Estimates, from a fitted model

Columns: ML-estimated Young's modulus [gigapascals]; ML-estimated hardness [HV]; ML-estimated melting point [K]
Sr(HO)2: 48.4 260 1016
Pd-Rh compound Pd2Rh (No. 65): 203 90 1811
V-Au compound V3Au4: 171 290 1544
ScH11I2O6: 20.5 100 590
SrPb11: 32.3 56 638
HfSiS4: 68 410 1547
Zr3GeH8C4: 102 525 1007
K2Ta3H27N8: 26.6 180 573
Ni-Co-Ru compound NiCoRu: 274 200 1548
Ni3H9C4N7: 47.5 270 692
Fe1.6Rh0.4: 185 340 1630
Al-Ni-Pd-Fe compound Al2.9285Ni1.8855Pd0.164Fe0.022: 228 1400 1566
ytterbium germanide (YbGe2): 95 270 1291
Nb0.832B1.88N0.12: 523 2800 3075
Lu2Cr2C3: 221 1200 2097
Tb2Co2Si2C: 186 718 1741
Pt-Rh compound Pt0.9Rh0.1: 184 90 1879
Cs(NiAs)2: 50 320 1260
Mn-Fe-Sn compound Mn3.036Fe0.264Sn: 119 420 1272
Ba0.42Ni4Sb6.32Sn5.68: 117 532 1045
yttrium nickel platinum phosphide (YNi0.62Pt1.38P2): 169 555 1693
Zn-Nb-Ni-Al compound ZnNbNi2Al2: 216 798 1517
Ca3Co(SiN)3: 149 800 1594
NbTaRe: 254 695 2803